Estimated by a model fitted to DFT

film of R-3m Y2C(0001) on R-3m AgScO2(01-12) | estimated r2SCAN+rVV10 (remark: this method failed a lab check: work of separation) | work per unit area to separate the interface into two free surfaces 3 J m⁻²
film of Fd-3m ZrW2(100) on P-1 HfZrO4(001) [baddeleyite (001)] | estimated r2SCAN+rVV10 (remark: this method failed a lab check: work of separation) | work per unit area to separate the interface into two free surfaces 2.9 J m⁻²
film of P63/mmc Be(0001) on P-3m1 Pr2O3(01-11) | estimated r2SCAN+rVV10 (remark: this method failed a lab check: work of separation) | work per unit area to separate the interface into two free surfaces 1.5 J m⁻²
film of P4/nmm SrTiN2(001) on I-4 Cu2ZnSnS4(100) | estimated r2SCAN+rVV10 | work per unit area to separate the interface into two free surfaces 0.8 J m⁻²
film of Pm-3m SrMg(110) on I41/amd Sn(110) | estimated r2SCAN+rVV10 | work per unit area to separate the interface into two free surfaces 1.6 J m⁻²
film of I4/mmm WSi2(001) on Pnma TiB(101) | estimated r2SCAN+rVV10 | work per unit area to separate the interface into two free surfaces 4.5 J m⁻²
Pm-3m VIr3(110) on Fd-3m Si(110) | estimated r2SCAN+rVV10 (remark: this method failed a lab check: work of separation) | work per unit area to separate the interface into two free surfaces 5 J m⁻²
film of Fm-3m KH(100) on Fm-3m NaBr(110) | estimated r2SCAN+rVV10 | work per unit area to separate the interface into two free surfaces 0.3 J m⁻²
CuZn(110) bonded to Si-terminated Ti3SiC2(0001) | estimated r2SCAN+rVV10 (remark: this method has passed no lab check, and failed one on pairs that react) | reversible work per unit area to separate the interface into two free surfaces 2.7 J m⁻²
film of Fm-3m Cu(100) on Pnma NiSi(011) | estimated r2SCAN+rVV10 | work per unit area to separate the interface into two free surfaces 3 J m⁻²
film of R-3m RbTbS2(10-14) on Pm-3m Sr3BiN(110) | estimated r2SCAN+rVV10 | work per unit area to separate the interface into two free surfaces 0.7 J m⁻²
film of Pm-3m LuPd(100) on Pm-3m NbO(110) | estimated r2SCAN+rVV10 | work per unit area to separate the interface into two free surfaces 2.7 J m⁻²